These calculated values have been blurred a little, so none is exact

## wurtzite GaN, Al on Ga's site next to Mn on Ga's site
approximate HSE06 results
binding energy in the neutral charge state: 0.24 eV

## 4H-SiC, O on C's site next to a vacancy of C
approximate HSE06 results
ε(0/-1) measured down from the conduction band edge: 0.21 eV

## HfZrO4, Pt(i)(0), ordered ferroelectric
approximate r2SCAN results
hopping barrier for long-range diffusion (along [1 0 0]): 0.91 eV

## monoclinic HfO2, first-neighbour pair formed by one Y atom in place of a host Hf atom and Lu on the Hf sublattice
approximate HSE06 results
binding energy with the Fermi level at mid-gap: 0.07 eV

## monoclinic ZrO2 (P21/c), H_i defect as a nearest neighbour of the O_i defect
approximate HSE06 results
transition level above valence band (+2/+1): 0.75 eV

## diamond cubic Si (Fd-3m), complex of the Sb_Si substitutional defect and Sb occupying one Si site at nearest-neighbour separation
approximate HSE06 results
E_B (neutral): 0.39 eV

## corundum (Al2O3), nearest-neighbor pair of the Al vacancy and a Zn atom occupying an Al site
approximate HSE06 results
remark: Zn_Al–v_Al(0) can rearrange into a lower defect; Zn_Al–v_Al can rearrange into a lower defect; the host may rearrange around v_Al(+1); v_Al can rearrange into a lower defect
binding energy of the complex formed via Zn_Al(-1) + v_Al(+1) → Zn_Al–v_Al(0): 0.53 eV